# Output of a DFT surrogate for real and hypothetical materials

KIn2Br3 in P1
functional: ML-r2SCAN+rVV10
predicted min. direct gap (incl. SOC): 2.1 eV

Ti6AlSb2 in P-62m
functional: ML-r2SCAN
transverse contraction ratio: 0.29